tetragonal Cd<sub>2</sub>SnSiP<sub>4</sub> in I-4, phosphorus vacancy by ML-DD-RSH-CAM (remark: further charges may be stable) => (0/1+) defect level above the top of the valence band 0.99 eV
monoclinic CaOsIrGe<sub>2</sub> in P2/m by ML-DFT (r2SCAN) => bulk modulus B<sub>0</sub> 139 GPa
V(110)/La-ended La<sub>2</sub>SiO<sub>5</sub>(010) (X1 oxyorthosilicate structure) by ML-r2SCAN+rVV10 with HSE06 band edges => Schottky barrier Φ<sub>n</sub> 1.72 eV
Sc2AlVO6 in R3, (01-12) surface by ML-r2SCAN+U => E<sub>vac</sub> − E<sub>VBM</sub> 4.11 eV
tetragonal La<sub>4</sub>Cu<sub>4</sub>O<sub>4</sub>SeS<sub>3</sub> in P4mm by ML-r2SCANh => predicted energy gap 2.64 eV
single-layer GaSe/Nb(110) by ML-r2SCAN+rVV10 => unrelaxed work of separation W<sub>sep</sub> 3.68 J m-2
Ni<sub>3</sub>B/Ga<sub>2</sub>AsSb(110) interface by ML-r2SCAN with HSE06 band edges (remark: this method failed a lab check) => Schottky barrier Φ<sub>n</sub> 0.11 eV
In0.5625Al0.4375As/AlP on InAs(110) by ML-HSE06+SOC (remark: this method failed a lab check) => ΔE<sub>c</sub> (AlP relative to In<sub>0.5625</sub>Al<sub>0.4375</sub>As) 0.05 eV
InAs/Al<sub>0.3125</sub>In<sub>0.6875</sub>As heterojunction, coherently strained to (001)-oriented AlAs<sub>0.1875</sub>Sb<sub>0.8125</sub> by ML-HSE06+SOC (remark: this method failed a lab check) => ΔE<sub>c</sub> (In<sub>0.6875</sub>Al<sub>0.3125</sub>As relative to InAs) 0.40 eV
monoclinic LiBiB<sub>8</sub>RhW<sub>3</sub> in C2/c, (0 1 0) face by an ML model of the study of adsorption in HSE06+D4 (starting from r2SCAN's structures) => energy change on hydrogen adsorption using the HSE06 hybrid functional with Grimme's D4 dispersion -0.54 eV
As<sub>67</sub>Se<sub>26</sub>Te<sub>7</sub> glass by ML-r2SCAN+D3 (remark: a learned potential made the glass) => energy of formation per atom 0.07 eV/atom
Fe<sub>74</sub>Ge<sub>12</sub>B<sub>14</sub> glass by ML-DFT (r2SCAN) (remark: a learned potential made the glass) => ρ 7.51 g/cm³
AlSb<sub>0.4375</sub>As<sub>0.5625</sub>/In<sub>0.125</sub>Ga<sub>0.875</sub>As<sub>0.75</sub>P<sub>0.25</sub> heterojunction, coherently strained to (001)-oriented GaP by ML-HSE06+SOC (remark: this method failed a lab check) => ΔE<sub>c</sub> (In<sub>0.125</sub>Ga<sub>0.875</sub>As<sub>0.75</sub>P<sub>0.25</sub> relative to AlAs<sub>0.5625</sub>Sb<sub>0.4375</sub>) 0.52 eV
monoclinic ZnIn<sub>2</sub>S<sub>2</sub>Se<sub>2</sub> in C2, at 300 K by ML-r2SCAN+rVV10 => lattice thermal conductivity κ<sub>pure</sub> of isotopically pure material 6.5 W m⁻¹ K⁻¹
AgIrO3 in F-43m by ML-DFT (r2SCAN) => Drude plasma energy ħΩ_p 2.26 eV
triclinic C<sub>8</sub>H<sub>7</sub>CoN<sub>3</sub>O<sub>2</sub>S<sub>2</sub> in P-1 by ML-r2SCAN+rVV10 => elastic shear modulus 7.4 GPa
β-Ga<sub>1.25</sub>Al<sub>0.75</sub>O<sub>3</sub>/β-AlGaO<sub>3</sub> heterojunction, coherently strained to (001)-oriented β-Al<sub>0.25</sub>Ga<sub>1.75</sub>O<sub>3</sub> by an ML model of a dielectric-dependent hybrid+SOC (remark: this method failed a lab check) => ΔE<sub>v</sub> (β-Al<sub>0.75</sub>Ga<sub>1.25</sub>O<sub>3</sub> relative to β-AlGaO<sub>3</sub>) 0.06 eV
hexagonal CeGaTaO<sub>6</sub> in P6<sub>3</sub>/mmc, at 300 K by ML-DFT (r2SCAN) => lattice thermal conductivity κ<sub>pure</sub> of isotopically pure material 6.0 W m⁻¹ K⁻¹
monoclinic Ca<sub>2</sub>(O<sub>2</sub>)F<sub>2</sub> in C2/m, (1 1 0) face, from the bulk band edges by ML-DFT (r2SCAN) => E<sub>vac</sub> − E<sub>VBM</sub> 5.47 eV
triclinic H<sub>13</sub>C<sub>8</sub>N<sub>13</sub>O<sub>7</sub> in P-1 by ML-r2SCAN+rVV10 => valence-band hole effective mass 11.4 m₀
orthorhombic NiAu in Pnma, (0 1 3) face by an ML model of the study of adsorption in HSE06+D4 (starting from r2SCAN+rVV10's structures) => energy change on sulfur adsorption using the HSE06 hybrid functional with Grimme's D4 dispersion -1.69 eV
rhombohedral Ca<sub>4</sub>PoSe<sub>3</sub> in R-3m, at 300 K by ML-DFT (r2SCAN) => lattice thermal conductivity κ<sub>pure</sub> of isotopically pure material 4.8 W m⁻¹ K⁻¹
31.6La<sub>2</sub>O<sub>3</sub>–35.5ZrO<sub>2</sub>–32.9SiO<sub>2</sub> glass (mol%) by ML-r2SCAN+rVV10 (remark: a learned potential made the glass) => ρ 5.27 g/cm³
TlAuSe2 in I-42d by ML-r2SCAN+rVV10 => predicted energy gap 0.00 eV